Within ML-r2SCAN+U, the (11-1) surface of NaCoTaO4 in Pc is found to have an ionization potential (IP) of 4.96 eV.
The (102) surface of Sr6HfO8 in Fmmm was studied in ML-r2SCAN, where its ionization potential (IP) equals 3.84 eV.